(100)-oriented Sc2WO6 surface [I4/mmm], from the bulk band edges by ML-r²SCAN → ionization energy 7.0 eV